ML-r2SCAN+U+rVV10 shifted to the HSE06 gap predicts that monoclinic MnGa₂S₂Cl₆ [Cm] has a Δn(589 nm) of 0.53. ML-r2SCAN+U shifted to the HSE06 gap gives triclinic MnCoRh₄O₈ [P1] a Δn(589 nm) of 0.202. ML-r2SCAN shifted to the HSE06 gap gives CaGa6O4(PO4)4 [P-1] a Δn(589 nm) of 0.026. ML-r2SCAN+rVV10 shifted to the HSE06 gap predicts that monoclinic KNaAuP [P2₁/m] has a Δn(589 nm) of 1.69. ML-r2SCAN shifted to the HSE06 gap gives tetragonal Zn₃Ga₂Ge₃N₈ [P4̄] a Δn(589 nm) of 0.0051. ML-r2SCAN+rVV10 shifted to the HSE06 gap gives AgUBr6 [P-31m] a Δn(589 nm) of 0.231. ML-r2SCAN+rVV10 shifted to the HSE06 gap predicts that monoclinic Rb₈As₂Se [C2/m] has a Δn(589 nm) of 0.38. ML-r2SCAN+rVV10 shifted to the HSE06 gap gives Cs2HfI4Cl2 [I4/mmm] a Δn(589 nm) of 0.113. ML-r2SCAN shifted to the HSE06 gap predicts that cubic MnV₂O₄ [Fd3̄m] has a Δn(589 nm) of 0.039. ML-r2SCAN shifted to the HSE06 gap predicts that triclinic Mg₂Be₃Cd₅Se₄O₆ [P1̄] has a Δn(589 nm) of 0.158. ML-r2SCAN+rVV10 shifted to the HSE06 gap predicts that triclinic Sc₇Ge₂NI₁₂ [P1̄] has a Δn(589 nm) of 0.55. ML-r2SCAN shifted to the HSE06 gap gives orthorhombic Pb₂Pa₂O₇ [Cmmm] a Δn(589 nm) of 0.091.